## Al5Ga3Sb8 in P-4m2, (001) surface, from the bulk band edges
ML-r2SCAN+rVV10 results
ionisation energy: 4.76 eV

## Y2Pt2Se7 in C2
ML-DFT (r2SCAN) results
high-frequency dielectric constant ε∞: 11.6

## RhSi–4H-SiC(0001) interface
ML-r2SCAN with HSE06 band edges results
remark: this method failed a lab check
barrier height ΦBn: 1.62 eV

## InYSr2Se5 in Cmc21, (221) facet, from the bulk band edges
ML-hybrid DFT (HSE06) results
ionisation energy: 5.86 eV

## a-Ge–Si–Te–Se (22 at.% Ge, 16 at.% Si, 14 at.% Te and 48 at.% Se)
ML-hybrid DFT (HSE06) results
remark: a learned potential made the glass
predicted Eg excluding tail states: 2.05 eV

## GaZnCuSe3 in Cm, (010) facet, from the bulk band edges
ML-hybrid DFT (HSE06) results
ionisation energy: 5.45 eV

## largely disordered NiPb/a-Al2O3
ML-DFT (r2SCAN) results
remark: a learned potential made the glass
unrelaxed interfacial separation energy per unit area: 0.30 J m-2

## Be5Si3Ag10Ge2Se20 in Pmma
ML-r2SCAN+rVV10 results
remark: without LO-TO splitting
highest optical phonon frequency at Γ: 587 1/cm